Calculated results with some random noise added

crystal	space group	case	method	remark	result
zinc-blende GaAs	-	first-neighbour pair formed by the Ga vacancy and Si on the Ga sublattice	approximate HSE06	v_Ga can rearrange into a lower defect	binding energy (positive if they attract) (Si_Ga(+1) + v_Ga(-3) → Si_Ga–v_Ga(-2)) 0.55 eV
diamond cubic Si	Fd-3m	Sb on Si's site next to interstitial Cl	approximate HSE06	-	complex binding energy, Sb_Si(+1) + Cl_i(0) + e⁻ → Sb_Si–Cl_i(0) 0.24 eV
diamond	-	substitutional Si on the C site paired with N occupying one C site at nearest-neighbour distance	approximate HSE06	-	binding energy at E_F = the conduction band's bottom 1.22 eV
monoclinic Ga2O3	-	complex of titanium at a gallium site and a zinc atom occupying a gallium site	approximate HSE06	-	complex binding energy for total charge +1 0.33 eV
B4 ZnO	-	substitutional Ag on the Zn site immediately neighbouring Cl substituting for O	approximate HSE06	-	binding energy associated with Ag_Zn(-1) + Cl_O(+1) → Ag_Zn–Cl_O(0) 0.81 eV
corundum (Al2O3)	-	C substituting for O next to C occupying one O site	approximate HSE06	C_O–C_O(+8) may not be converged; the host may rearrange around C_O–C_O(+8); C_O(+4) may not be converged; a level of C_O–C_O may be missing	fixed-charge binding energy (q = +8) -1.82 eV
β-Si3N4	P63/m	C in place of one Si atom paired with substitutional Mg on the Si sublattice	approximate HSE06	some electrons of C_Si–Mg_Si(-4) may be the host's own; C_Si–Mg_Si(-4) may not be converged	pair binding energy (C_Si(-2) + Mg_Si(-2) → C_Si–Mg_Si(-4)) -1.01 eV
rutile TiO2	P42/mnm	Al on Ti's site next to Mg on Ti's site	approximate HSE06	sensitive to the host's soft mode	fixed-charge binding energy for Al_Ti(0) + Mg_Ti(0) → Al_Ti–Mg_Ti(0) 0.23 eV
polar orthorhombic HfO2	-	single F atom replacing O immediately neighbouring Sr on the Hf sublattice	approximate HSE06	-	binding energy for E_F pinned at the conduction band's bottom 0.46 eV
hexagonal GaN	-	Be on Ga's site next to Sc on Ga's site	approximate HSE06	-	energy released by the reaction Be_Ga(-1) + Sc_Ga(0) → Be_Ga–Sc_Ga(-1) 0.6 eV
hexagonal La2O3	-	silicon at a lanthanum site beside substitutional nitrogen on the oxygen sublattice	approximate HSE06	-	binding energy (positive if they attract) (N_O(-1) + Si_La(-1) → N_O–Si_La(-2)) 0.56 eV
4H-SiC	-	F on C's site next to N on C's site	approximate HSE06	-	stabilization energy of the pair in F_C(-1) + N_C(+1) → F_C–N_C(0) 1.49 eV
m-ZrO2	-	substitutional Mg on the Zr site adjacent to substitutional Sr on the Zr site	approximate HSE06	the host may rearrange around Mg_Zr–Sr_Zr(0); the host may rearrange around Sr_Zr(0)	binding energy (attraction positive) for Mg_Zr(0) + Sr_Zr(0) → Mg_Zr–Sr_Zr(0) 0.85 eV
Si2N2O	Cmc21	substitutional C on the N sublattice next to the O vacancy	approximate HSE06	-	neutral binding energy 0.11 eV
HfZrO4	Pc	nearest-neighbour configuration of Sc occupying one Hf site and Al substituting for Hf, an ordered alloy	approximate HSE06	the host may rearrange around Al_Hf–Sc_Hf(0)	binding energy (positive if they attract) (between neutral defects) 1.46 eV
wurtzite AlN	P63mc	Ti occupying one Al site with one C atom in place of a host N atom as its nearest neighbour	approximate HSE06	-	complex binding energy with E_F at the conduction band's bottom -1.05 eV